Estimated by a model fitted to DFT

## cubic YMg(100)/tetragonal Ta₂Ni(211) interface
estimated r²SCAN+rVV10 results
work of separation: 3.25 J/m²

## hexagonal GdInO₃(101̄0)/cubic NbFeSb(110) interface
estimated r²SCAN+rVV10 results
work of separation: 2.03 J/m²

## monoclinic Ni₃Sn₄(001)/tetragonal V₃B₂(110) interface
estimated r²SCAN+rVV10 results
work of separation: 3.66 J/m²

## tetragonal RuO₂(110)/trigonal Sm₂O₂S(011̄1) interface
estimated r²SCAN+rVV10 results
remark: this method failed a lab check: work of separation
work of separation: 1.61 J/m²

## C2/m TiO(20-1) on I213 Hg3S2Cl2(100)
estimated r²SCAN+rVV10 results
remark: this method failed a lab check: work of separation
work of separation: 2.06 J/m²

## orthorhombic Ti₃B₄(001)/orthorhombic Sr₃SiO(010) interface
estimated r²SCAN+rVV10 results
remark: this method failed a lab check: work of separation
work of separation: 1.14 J/m²

## hexagonal Mg(0001)/rhombohedral La₄Ti₃O₁₂(101̄4) interface
estimated r²SCAN+rVV10 results
remark: this method failed a lab check: work of separation
work of separation: 0.84 J/m²

## cubic Co₂MnGe(110)/orthorhombic ZrSi₂(021) interface
estimated r²SCAN+rVV10 results
work of separation: 3.39 J/m²

## tetragonal MoO₂(101)/rhombohedral Bi(011̄2) interface
estimated r²SCAN+rVV10 results
work of separation: 0.89 J/m²

## tetragonal Ti₅Te₄(110)/tetragonal In(001) interface
estimated r²SCAN+rVV10 results
work of separation: 0.65 J/m²

## Fm-3m TiC(100) on Pnma Ir2Si(001)
estimated r²SCAN+rVV10 results
work of separation: 2.9 J/m²

## Aea2 Si2CN4(100) on Fm-3m SrCl2(111)
estimated r²SCAN+rVV10 results
work of separation: 0.56 J/m²

## tetragonal Hf₂Si(101)/hexagonal TaS₂(0001) interface
estimated r²SCAN+rVV10 results
work of separation: 2.13 J/m²

## orthorhombic SrSnO₃(001)/monoclinic Gd₃BiO₃(100) interface
estimated r²SCAN+rVV10 results
work of separation: 2.1 J/m²

## monoclinic Pt₆Si₅(001)/cubic ZnTe(110) interface
estimated r²SCAN+rVV10 results
remark: this method failed a lab check: work of separation
work of separation: 1.21 J/m²

## hexagonal Tc(0001)/cubic LaRh₂(111) interface
estimated r²SCAN+rVV10 results
work of separation: 3.21 J/m²